Estimates from a network trained on simulations for materials that may not exist:

When Zr3TiSe8 (Amm2) is calculated with ML-HSE06, the electronic permittivity is 10.8.
We ran ML-HSE06 on Cu2BeSiS4 (I-42m, #121) and found that its electronic permittivity is 5.90.